# Output of a DFT surrogate for possibly hypothetical materials

We ran ML-r²SCAN on Ge as a dilute alloying solute in Cs (space group P6_3/mmc, hexagonal) and found that its heat of solution from its element is 0.43 eV.